# Approximate values from a learned model for known or invented materials

1. Fe4Cu3Si (Immm): ML-r²SCAN resistivity times mean free path along best axis 9 ×10⁻¹⁶ Ω m²
2. triclinic CaTi$_{12}$Co$_4$AgAu (P$\bar{1}$): ML-r²SCAN resistivity times mean free path along best axis 20 ×10⁻¹⁶ Ω m²
3. hexagonal CaMg$_8$Ge$_2$PdRu$_4$ (P$\bar{6}$m2): ML-r²SCAN resistivity times mean free path along best axis 13 ×10⁻¹⁶ Ω m²
4. La6PtZn5 (Cmmm): ML-r²SCAN resistivity times mean free path along best axis 17 ×10⁻¹⁶ Ω m²
5. tetragonal Ta$_4$Ir$_{15}$Pd$_{16}$Rh$_5$ (P4/mmm): ML-r²SCAN resistivity times mean free path along best axis 8 ×10⁻¹⁶ Ω m²
6. monoclinic Y$_4$BiTe$_2$S (P2/m): ML-r2SCAN+rVV10 resistivity times mean free path along best axis 22 ×10⁻¹⁶ Ω m²
7. Au2FeGa8 (C2/m): ML-r²SCAN resistivity times mean free path along best axis 15 ×10⁻¹⁶ Ω m²
8. tetragonal Y$_8$Al$_2$CuHg (I$\bar{4}$m2): ML-r²SCAN resistivity times mean free path along best axis 37 ×10⁻¹⁶ Ω m²
9. rhombohedral Ni$_2$Cu$_6$Ga (R$\bar{3}$m): ML-r²SCAN resistivity times mean free path along best axis 8 ×10⁻¹⁶ Ω m²
10. tetragonal ScMg$_2$Ni$_5$ (I4/mmm): ML-r²SCAN resistivity times mean free path along best axis 14 ×10⁻¹⁶ Ω m²
11. monoclinic Sr$_6$Nb$_3$In$_5$NiPd$_9$ (C2): ML-r²SCAN resistivity times mean free path along best axis 23 ×10⁻¹⁶ Ω m²
12. orthorhombic NbCoB (Pnma): ML-r²SCAN resistivity times mean free path along best axis 10 ×10⁻¹⁶ Ω m²